At the ML-r2SCAN+rVV10 with HSE06 band edges level, the single-layer WSi2N4/Ni (111) interface (remark: this method failed a lab check) shows an electron barrier height of 0.78 eV.
At the ML-r2SCAN+rVV10 with HSE06 band edges level, the single-layer MoSSe (S side down)/Nb2CS2 interface (remark: this method failed a lab check) shows an electron barrier height of 1.20 eV.
According to ML-r2SCAN+rVV10 with HSE06 band edges, monolayer SnSe on RuAl(110) (remark: this method failed a lab check) has an electron barrier height of 0.69 eV.
At the ML-r2SCAN+rVV10 with HSE06 band edges level, the single-layer HfS2/Ni (100) interface (remark: this method failed a lab check) shows an electron barrier height of 0.43 eV.
According to ML-r2SCAN+rVV10 with HSE06 band edges, monolayer SnSe2 on Pd(100) (remark: this method failed a lab check) has an electron barrier height of 0.15 eV.
At the ML-r2SCAN+rVV10 with HSE06 band edges level, the single-layer MoSi2N4/IrTe2 interface (remark: this method failed a lab check) shows an electron barrier height of 1.37 eV.
At the ML-r2SCAN+rVV10 with HSE06 band edges level, monolayer HfSe2 on VTe2 (remark: this method failed a lab check) shows an electron barrier height of 0.27 eV.
At the ML-r2SCAN+rVV10 with HSE06 band edges level, monolayer MoSSe (Se side down) on PdTe2 (remark: this method failed a lab check) shows an electron barrier height of 1.09 eV.
At the ML-r2SCAN+rVV10 with HSE06 band edges level, the single-layer ZrS3/Pd (110) interface (remark: this method failed a lab check) shows an electron barrier height of 0.47 eV.
According to ML-r2SCAN+rVV10 with HSE06 band edges, the single-layer phosphorene/Ir (100) interface (remark: this method failed a lab check) has an electron barrier height of 0.28 eV.
According to ML-r2SCAN+rVV10 with HSE06 band edges, the single-layer HfS2/In (101) interface (remark: this method failed a lab check) has an electron barrier height of 0.24 eV.
According to ML-r2SCAN+rVV10 with HSE06 band edges, the single-layer SnS2/VTe2 interface (remark: this method failed a lab check) has an electron barrier height of 0.26 eV.
According to ML-r2SCAN+rVV10 with HSE06 band edges, monolayer Sb2Te3 on RhTe2 (remark: this method failed a lab check) has an electron barrier height of 0.24 eV.
According to ML-r2SCAN+rVV10 with HSE06 band edges, the single-layer ZrS2/Ir (111) interface (remark: this method failed a lab check) has an electron barrier height of 0.67 eV.
According to ML-r2SCAN+rVV10 with HSE06 band edges, the single-layer MoSSe (S side down)/TaC (100) interface (remark: this method failed a lab check) has an electron barrier height of 0.18 eV.
According to ML-r2SCAN+rVV10 with HSE06 band edges, monolayer α-In2Se3 (octahedral In down) on Nb(100) (remark: this method failed a lab check) has an electron barrier height of 0.08 eV.
According to ML-r2SCAN+rVV10 with HSE06 band edges, the single-layer GeS/Sn (101) interface (remark: this method failed a lab check) has an electron barrier height of 1.02 eV.
According to ML-r2SCAN+rVV10 with HSE06 band edges, the single-layer WSSe (S side down)/Al (110) interface (remark: this method failed a lab check) has an electron barrier height of 0.31 eV.
According to ML-r2SCAN+rVV10 with HSE06 band edges, monolayer GaTe on Ti3C2Cl2 (remark: this method failed a lab check) has an electron barrier height of 1.04 eV.
According to ML-r2SCAN+rVV10 with HSE06 band edges, monolayer antimonene on Mo(111) (remark: this method failed a lab check) has an electron barrier height of 1.03 eV.
According to ML-r2SCAN+rVV10 with HSE06 band edges, the single-layer HfSe2/Pd (100) interface (remark: this method failed a lab check) has an electron barrier height of 0.39 eV.
At the ML-r2SCAN+rVV10 with HSE06 band edges level, the single-layer GeS/Au (111) interface (remark: this method failed a lab check) shows an electron barrier height of 1.27 eV.
According to ML-r2SCAN+rVV10 with HSE06 band edges, the single-layer BiOBr/Re (0001) interface (remark: this method failed a lab check) has an electron barrier height of -0.53 eV.
At the ML-r2SCAN+rVV10 with HSE06 band edges level, the single-layer SnS/AuIn2 (111) interface (remark: this method failed a lab check) shows an electron barrier height of 0.83 eV.
According to ML-r2SCAN+rVV10 with HSE06 band edges, the single-layer phosphorene/Os (0001) interface (remark: this method failed a lab check) has an electron barrier height of 0.45 eV.
At the ML-r2SCAN+rVV10 with HSE06 band edges level, monolayer SnSe2 on Td-WTe2 (remark: this method failed a lab check) shows an electron barrier height of 0.21 eV.
At the ML-r2SCAN+rVV10 with HSE06 band edges level, the single-layer GaSe/Ni (100) interface (remark: this method failed a lab check) shows an electron barrier height of 0.94 eV.
According to ML-r2SCAN+rVV10 with HSE06 band edges, the single-layer PtTe2/PtTe interface (remark: this method failed a lab check) has an electron barrier height of 0.79 eV.
At the ML-r2SCAN+rVV10 with HSE06 band edges level, the single-layer HfS2/Ir (100) interface (remark: this method failed a lab check) shows an electron barrier height of 0.67 eV.
At the ML-r2SCAN+rVV10 with HSE06 band edges level, the single-layer ZrNCl/AuIn2 (111) interface (remark: this method failed a lab check) shows an electron barrier height of 0.16 eV.
According to ML-r2SCAN+rVV10 with HSE06 band edges, monolayer MoS2 on PdBi2 (remark: this method failed a lab check) has an electron barrier height of 0.24 eV.
According to ML-r2SCAN+rVV10 with HSE06 band edges, the single-layer MoSi2N4/Al (100) interface (remark: this method failed a lab check) has an electron barrier height of 0.65 eV.